Estimated by a model fitted to DFT

{"formula": "TbHg(110) (Pm-3m)/Ga(111) (Cmce)", "xc": "ML-r2SCAN+rVV10", "work of separation per unit area [J/m2]": 2.05}
{"formula": "C(111) (Fd-3m)/Sr3GaN3(0001) (P6_3/m)", "xc": "ML-r2SCAN+rVV10", "work of separation per unit area [J/m2]": 2.4}